ML estimates (not calculations):

1. Fe2GaVO6 (Pna21): ML-DFT-HSE06 predicted Eg 2.08 eV
2. orthorhombic MgSbF5 (Cmcm, orthorhombic): ML-DFT-HSE06 predicted Eg 6.02 eV
3. monoclinic Nb6V5P5O40 (P2/m, monoclinic): ML-DFT-HSE06 predicted Eg 3.01 eV
4. Pb3MgCl8 (R-3m): ML-DFT-HSE06 predicted Eg 4.33 eV
5. tetragonal Y5PS4 (I4/m, tetragonal): ML-DFT-HSE06 predicted Eg 0.00 eV
6. Sr3TiIn4SiO13 (R32): ML-DFT-HSE06 predicted Eg 3.98 eV
7. tetragonal terbium oxyselenide (I4/mmm, tetragonal): ML-DFT-HSE06 (remark: 4f levels left out) predicted Eg 3.08 eV
8. rhombohedral CdSn3F8 (R-3m, rhombohedral): ML-DFT-HSE06 predicted Eg 4.21 eV
9. C9H12N4O3 (P-1): ML-DFT-HSE06 predicted Eg 3.85 eV
10. triclinic C24H16CoN10S2 (P-1, triclinic): ML-DFT-HSE06 predicted Eg 3.06 eV
11. monoclinic Ca2CuAs2PdO12 (C2, monoclinic): ML-DFT-HSE06 predicted Eg 1.61 eV
12. orthorhombic K2LiSbO4 (Pbca, orthorhombic): ML-DFT-HSE06 predicted Eg 4.69 eV
13. orthorhombic PbLa3VO8 (Cmcm, orthorhombic): ML-DFT-HSE06 predicted Eg 4.00 eV
14. Tl3Zr6N4 (P63/mmc): ML-DFT-HSE06 predicted Eg 0.00 eV
15. tetragonal Zn2SeF2 (P-4m2, tetragonal): ML-DFT-HSE06 predicted Eg 2.66 eV
16. triclinic C10H14CoN4O8 (P-1, triclinic): ML-DFT-HSE06 predicted Eg 3.61 eV